ML-HSE06 with spin–orbit coupling predicts that a SiGe (Ge content 90.625%)/SiGe (Ge content 3.125%) heterostructure, (110) orientation, at the in-plane lattice constant of Si₀.₂₁₈₇₅Ge₀.₇₈₁₂₅ (remark: this method failed a lab check) has a valence-band offset (Si₀.₀₉₃₇₅Ge₀.₉₀₆₂₅ minus Si₀.₉₆₈₇₅Ge₀.₀₃₁₂₅) of 0.6 eV.
ML-r²SCAN+U predicts that ZnMn4S8 in C2/m (remark: without LO-TO splitting) has a highest-frequency Γ mode without LO–TO splitting of 359 cm^-1.